# Neural-network predictions for known or invented materials (not first-principles results)

With ML-HSE06+SOC, we obtain for InGaAs (In fraction 0.5625)/InAlP (In fraction 0.9375) grown on InP(001) a predicted band gap of In0.9375Al0.0625P of 1.48 eV.
Calculations on GaSb/MgZnO (Mg fraction 0.125) grown on ZnO(0001) with ML-HSE06+SOC yield a predicted band gap of Mg0.125Zn0.875O of 2.60 eV.
Calculations on Si/Ge0.96875Sn0.03125 on Ge(001) with ML-HSE06+SOC yield a predicted band gap of Ge0.96875Sn0.03125 of 0.608 eV.
Calculations on ZnCdSe (Zn fraction 0.375)/AlAsSb (Sb fraction 0.4375) grown on In0.25Al0.75As(001) with ML-HSE06+SOC yield a predicted band gap of AlAs0.5625Sb0.4375 of 1.47 eV.
With ML-HSE06+SOC, we obtain for AlSb/In0.125Al0.875As0.625Sb0.375 on In0.046Al0.954Sb(110) a predicted band gap of In0.125Al0.875As0.625Sb0.375 of 0.96 eV.
Calculations on GaAsP (P fraction 0.75)/GaP grown on Ge(110) with ML-HSE06+SOC yield a predicted band gap of GaP of 1.70 eV.
With ML-HSE06+SOC, we obtain for ZnO/In0.1875Al0.1875Ga0.625N grown on In0.25Al0.75N(0001) a predicted band gap of In0.1875Al0.1875Ga0.625N of 2.69 eV.
Calculations on GaAsP (P fraction 0.5625)/AlAsSb (Sb fraction 0.125) grown on Al0.375Ga0.625P(001) with ML-HSE06+SOC yield a predicted band gap of AlAs0.875Sb0.125 of 1.22 eV.